Estimated by a model fitted to DFT

[ML-predicted r2SCAN+rVV10] LiBr (100) on top of TaBO4 (110): interfacial work of separation = 0.51 J/m²
[ML-predicted r2SCAN+rVV10] ThN (100) on top of Pt2Si (100): interfacial work of separation = 2.67 J/m²
[ML-predicted r2SCAN+rVV10] Rh (110) on top of CuAlS2 (110) (remark: this method failed a lab check: work of separation): interfacial work of separation = 2.35 J/m²
[ML-predicted r2SCAN+rVV10] RbNdS2 (0001) on top of hexagonal CdSe (0001)A: interfacial work of separation = 0.29 J/m²
[ML-predicted r2SCAN+rVV10] Nb (110) on top of YTaO4 (001) (remark: this method failed a lab check: work of separation): interfacial work of separation = 1.99 J/m²
[ML-predicted r2SCAN+rVV10] La (111) coating on Mo2C (101) (remark: this method has passed no lab check, and failed one on pairs that react): interfacial work of separation = 3.22 J/m²
[ML-predicted r2SCAN+rVV10] Ce(001) on In2O3(11−20) (corundum structure) (remark: this method failed a lab check: a work of adhesion's change between two substrates): interfacial work of separation = 3.78 J/m²
[ML-predicted r2SCAN+rVV10] Re (10-10) on top of Pd4S (100): interfacial work of separation = 4.27 J/m²
[ML-predicted r2SCAN+rVV10] SrPd5 (0001) on top of MgH2 (101) (remark: this method failed a lab check: work of separation): interfacial work of separation = 2.82 J/m²
[ML-predicted r2SCAN+rVV10] Fe (110) coating on baddeleyite-type HfO2 (111) (remark: this method failed a lab check: a work of adhesion's change between two substrates): interfacial work of separation = 1.55 J/m²
[ML-predicted r2SCAN+rVV10] Ti3AlC (100) on top of Ni2B (110): interfacial work of separation = 4.15 J/m²
[ML-predicted r2SCAN+rVV10] P-6m2 WC(10-10) on R-3m B6P(10-11) (remark: this method failed a lab check: work of separation): interfacial work of separation = 3.81 J/m²
[ML-predicted r2SCAN+rVV10] KLaTe2 (10-14) on top of PtP2 (110): interfacial work of separation = 0.72 J/m²
[ML-predicted r2SCAN+rVV10] TbZn (110) on top of LaSb (100): interfacial work of separation = 1.48 J/m²
[ML-predicted r2SCAN+rVV10] Mn2Au (001) on top of ThN (111): interfacial work of separation = 2.96 J/m²
[ML-predicted r2SCAN+rVV10] ErAs (100) on top of PdP2O6 (010) (remark: this method failed a lab check: work of separation): interfacial work of separation = 1.12 J/m²
[ML-predicted r2SCAN+rVV10] Pd (111) on top of RbAgO (101) (remark: this method failed a lab check: work of separation): interfacial work of separation = 0.95 J/m²
[ML-predicted r2SCAN+rVV10] hexagonal YSi2 (10-11) on top of Ta3AlC2 (0001): interfacial work of separation = 3.83 J/m²
[ML-predicted r2SCAN+rVV10] Nb2GaC (0001) on top of Nb4O5 (100): interfacial work of separation = 3.72 J/m²
[ML-predicted r2SCAN+rVV10] ZrRh3 (111) on top of Hf2Ge (112): interfacial work of separation = 4.49 J/m²
[ML-predicted r2SCAN+rVV10] Ti3AlN (110) on top of Mo2N (001): interfacial work of separation = 4.75 J/m²
[ML-predicted r2SCAN+rVV10] ScB12 (110) on top of CuGaS2 (110) (remark: this method failed a lab check: work of separation): interfacial work of separation = 2.15 J/m²
[ML-predicted r2SCAN+rVV10] Cu (111) coating on SnO2 (110) (remark: this method failed a lab check: a work of adhesion's change between two substrates): interfacial work of separation = 1.73 J/m²
[ML-predicted r2SCAN+rVV10] Rh (111) on top of BaMoO3 (110): interfacial work of separation = 1.82 J/m²